crystal & space group & functional & remark & highest zone-center phonon [cm-1] \\
\hline
Sc5Si6Au5CN & I4mm & ML-DFT-r2SCAN & without LO-TO splitting & 799 \\
Hf$_5$Al$_6$Ga$_4$P$_{10}$O$_{50}$ & No. 198 & ML-r2SCAN+U & without LO-TO splitting & 1207 \\
Ce$_{14}$W$_{15}$O$_{51}$ & No. 88 & ML-r2SCAN+U & without LO-TO splitting & 766 \\
Dy3NiGaS7 & P63 & ML-DFT-r2SCAN & without LO-TO splitting & 395 \\
Ta7Ni6 & R-3m & ML-DFT-r2SCAN & without LO-TO splitting & 321 \\
AlGe8As & R3m & ML-r2SCAN+rVV10 & without LO-TO splitting & 376 \\
V$_2$Zn$_3$F$_8$ & No. 15 & ML-r2SCAN+rVV10 & without LO-TO splitting & 486 \\
Na$_2$TiF$_6$ & No. 15 & ML-r2SCAN0 & without LO-TO splitting & 666 \\
RbAu$_3$ & No. 44 & ML-DFT-r2SCAN & without LO-TO splitting & 166 \\
MgMnGe$_2$O$_6$ & No. 146 & ML-r2SCAN+U & without LO-TO splitting & 707 \\
Y$_2$S$_3$ & No. 62 & ML-DFT-r2SCAN & without LO-TO splitting & 348 \\
ZrGeP$_2$ & No. 166 & ML-DFT-HSE06 & without LO-TO splitting & 331 \\
Pb$_2$P$_2$S$_6$ & No. 14 & ML-r2SCAN+rVV10 & without LO-TO splitting & 602 \\
KMgZn3P3 & P21 & ML-DFT-r2SCAN & without LO-TO splitting & 368 \\
Ir$_4$SrSe$_7$ & No. 164 & ML-r2SCAN+rVV10 & without LO-TO splitting & 250 \\
CsMoF$_4$·2H$_2$O & No. 15 & ML-DFT-r2SCAN & without LO-TO splitting & 3495 \\
V$_2$Sn$_4$O$_6$F$_9$ & No. 65 & ML-DFT-r2SCAN & without LO-TO splitting & 756 \\
MnCa2O4 & Fd-3m & ML-PBEsol+U & without LO-TO splitting & 662 \\
BaAu$_2$F$_8$ & No. 82 & ML-DFT-r2SCAN & without LO-TO splitting & 612 \\
CdIn2SiAs4 & Pmn21 & ML-r2SCAN+rVV10 & without LO-TO splitting & 386 \\
K$_3$InO$_3$ & No. 2 & ML-DFT-r2SCAN & without LO-TO splitting & 575 \\
PbCoY$_{2}$O$_{6}$ & P2$_{1}$/c, No. 14 & ML-r2SCAN+U & without LO-TO splitting & 578 \\
Hf$_5$Mg$_3$ & No. 193 & ML-DFT-r2SCAN & without LO-TO splitting & 268 \\
MgZnTe2 & Pna21 & ML-r2SCAN+rVV10 & without LO-TO splitting & 262 \\